{"compound": "FeY2Ga2O6N", "space_group": "P-1", "method": "ML-r²SCAN+U", "magnetisation μ0M [T]": 0.001}
{"compound": "NbIr2", "space_group": "R3m", "method": "ML-r²SCAN+rVV10", "magnetisation μ0M [T]": 0.028}
{"compound": "V2CrY", "space_group": "Fm-3m", "method": "ML-DFT-r2SCAN", "magnetisation μ0M [T]": 0.082}
{"compound": "MoFe3Ni12", "space_group": "P4/mmm", "method": "ML-DFT-r2SCAN", "magnetisation μ0M [T]": 0.882}